# Machine-learning estimates for real and hypothetical materials

With ML-r2SCAN with HSE06's shift, we obtain for glassy (La2O3)0.6(ZrO2)0.24(SiO2)0.16 (remark: a learned potential made the glass; this method failed a lab check) an estimated E_g (Tauc) of 5.2 eV.

Calculations on Cu2B2O3S (space group C2) with ML-DFT-r2SCAN yield a shear elastic modulus of 85 GPa.